These calculated values have been blurred a little, so none is exact.

For substitutional Sb on the P site at the In0.5Al0.5P/In0.5Ga0.5P(001) interface (1.55 × 10¹⁴ atoms per square centimeter), the band offset shift (In0.5Al0.5P − In0.5Ga0.5P) at the approximate r²SCAN level of theory is -0.01 eV.
Our approximate r²SCAN estimate of the E(impurity at interface) − E(impurity in bulk Ge) for Ge on (110) Si with S substitution for either Ge or Si at the interface (0.8 × 10¹⁴ atoms per square centimeter) is about 0.1 eV.
The transition level ε(0/1−) measured from the VBM for the P_Ge-V_Si complex in zinc blende SiGe (ordered alloy structure), according to approximate r²SCAN, is -0.09 eV.
The approximate r²SCAN transition level ε(1+/0) measured from the VBM for the N_O-Li_i complex in α-quartz SiO2 is about 1.23 eV.
Property: migration energy barrier Em parallel to the (0 0 1) plane; system: Mn_i diffusion in La2O3 (P-3m1, hexagonal, 3+ charge state, unpaired electrons: 4) (remark: The lowest form's or the saddle's largest moves, in the smaller cell and then in HSE06, add up to over 0.8 Å, so HSE06's value is less sure); approximate HSE06 value: 1.23 eV.
Approximate r²SCAN predicts the change in ΔEv and ΔEc (GaAs − Ge) for the GaAs/Ge(110) heterojunction with Si replacing an interfacial Ge atom (1.46 × 10¹⁴ atoms per square centimeter) to be about 0.0 eV.
For ScPd2Ga on Ge(110) (remark: this method failed its lab check), the Schottky barrier to the conduction band expected from approximate r2SCAN with HSE06 band edges is about 0.44 eV.
Approximate HSE06 | O on C's site next to P on Si's site in 3C-SiC (F-43m) | association energy for neutral pair from neutral constituents (energy cost of separating the pair) | 0.8 eV
Density functional theory with approximate r²SCAN puts the metastable transition level ε(2+/1+) measured from the VBM for C on O's site next to P on Si's site in alpha-quartz SiO2 (P3221) at about -0.9 eV.
Approximate HSE06 + spin-orbit coupling VBO (AlSb relative to Al0.125Ga0.875As0.25Sb0.75) for AlSb/Al0.125Ga0.875As0.25Sb0.75 on InAs(001): -0.26 eV.
Property: ΔSBH for electrons; system: S for Ge in plane 4 (site 3, with 1 Ge and 3 Si as neighbours) at a contact of amorphous Ti0.33(Si,Ge)0.67 on Si0.5Ge0.5, sample 4; approximate HSE06 + spin-orbit coupling value: about -0.35 eV.
Based on approximate r²SCAN, the lowest energy found at a separation of 3.85 Å relative to the nearest-neighbor pair (charge state 0) for the Al_Si-N_Si complex in diamond cubic Si (Fd-3m) is estimated at about 1.03 eV.
Based on approximate HSE06, the three-dimensional migration energy for Cu migration by the interstitial mechanism in SrTiO3 (I4/mcm, tetragonal, charge +1) is estimated at 0.7 eV.
In the approximate r2SCAN+rVV10 with HSE06 band edges description of MoTeS on ZrSe2 (remark: this method failed a lab check: barrier for holes), the VBO (ZrSe2 relative to MoTeS) is about 0.25 eV.
For Sb2Te3 on InSe (remark: this method failed a lab check: barrier for holes), the approximate r2SCAN+rVV10 with HSE06 band edges VBO (InSe relative to Sb2Te3) is about -0.88 eV.
In the approximate HSE06 description of Ga_Ge or Ga_Si at the Si0.5Ge0.5/Si(001) interface (1.69 × 10¹⁴ atoms per square centimeter) (remark: the alloy is an ordered stand-in), the E(impurity at interface) − E(impurity in bulk Si) is -0.3 eV.
